Surrogate-model predictions

P63/mmc Ti3Al(0001) on I4/m Nb4N5(001) by ML-estimated r²SCAN+rVV10 -> work of separation 3.59 J/m²
I4/mcm Hf2Si(001) on Pm-3m Ti3AlC(100) by ML-estimated r²SCAN+rVV10 -> work of separation 4.33 J/m²
rhombohedral NiCl2(0001)/hexagonal Ba4Ta2O9(10-10) interface by ML-estimated r²SCAN+rVV10 -> work of separation 0.25 J/m²
Fd-3m HfMo2(100) on Fm-3m ScB12(100) by ML-estimated r²SCAN+rVV10 -> work of separation 6.29 J/m²